ZrN on ZnS(110)
functional: ML-DFT-r2SCAN
interface energy: 0.98 J/m²

TiH2 on a ZnO(0001) substrate
functional: ML-DFT-r2SCAN
interface energy: -3.18 J/m²

Mo3Si on β-Ga2O3(010)
functional: ML-DFT-r2SCAN
interface energy: 1.82 J/m²

Ni3Si on an O-terminated diamond(110) substrate
functional: ML-DFT-r2SCAN
interface energy: 0.56 J/m²

SrSi on a GaN(0001) substrate
functional: ML-DFT-r2SCAN
interface energy: 1.01 J/m²

YZn3 on Ge(001)
functional: ML-DFT-r2SCAN
interface energy: 0.23 J/m²

NbPt2 on β-Ga2O3(-201)
functional: ML-DFT-r2SCAN
interface energy: 1.41 J/m²

PdSb on GaAs(110)
functional: ML-DFT-r2SCAN
interface energy: 0.75 J/m²

ScPd2Ga on an AlN(10-10) substrate
functional: ML-DFT-r2SCAN
interface energy: 1.40 J/m²

YGa2 on a Ge(001) substrate
functional: ML-DFT-r2SCAN
interface energy: 0.34 J/m²

TaMoN on a GaN(0001) substrate
functional: ML-DFT-r2SCAN
interface energy: -0.23 J/m²

VIr on an In2AsP(001) substrate
functional: ML-DFT-r2SCAN
interface energy: 0.95 J/m²

IrO2 on a c-BN(001) substrate
functional: ML-DFT-r2SCAN
interface energy: -1.76 J/m²

Tm on a c-BN(001) substrate
functional: ML-DFT-r2SCAN
interface energy: 0.64 J/m²

CuZn on a CdS(0001) substrate
functional: ML-DFT-r2SCAN
interface energy: 0.56 J/m²

IrO2 on a BeTe(001) substrate
functional: ML-DFT-r2SCAN
interface energy: -3.63 J/m²